- TiGe2 on AlGaN2(000-1): ML-r²SCAN with HSE06 band edges (remark: this method failed a lab check) n-SBH 1.71 eV
- amorphous C57Si43 at 2.617 g/cm³: ML-r²SCAN+rVV10 (remark: a learned potential made the glass) ΔEf 0.34 eV per atom